Output of a DFT surrogate for real and hypothetical materials (not first-principles results):

Calculations on Sr3Ge [Pm-3m] with ML-r²SCAN yield a colour CIELAB (L*) of 75.